Surrogate-model predictions

At the ML-predicted HSE06 level, a complex of the Na_i defect and Hf on the Al sublattice at nearest-neighbour separation in wurtzite AlN (space group P63mc) shows a binding energy (positive if they attract) (between neutral defects) of 1.45 eV.
According to ML-HSE06, an interstitial O atom immediately neighbouring substitutional N on the O site in monoclinic ZrO2 (space group P21/c) has a binding energy associated with N_O(+4) + O_i(+1) → N_O–O_i(+5) of 1.87 eV.
At the ML-predicted HSE06 level, the Ag_La substitutional defect with a single Ba atom replacing La as its nearest neighbour in rhombohedral LaAlO3 shows a binding energy at E_F = mid-gap of -0.1 eV.
At the estimated HSE06 level, the Mg_Si-V_Si pair in zircon-type HfSiO4 (remark: shallow levels aren't counted) shows a -3/-6 level relative to the VBM of 3.7 eV.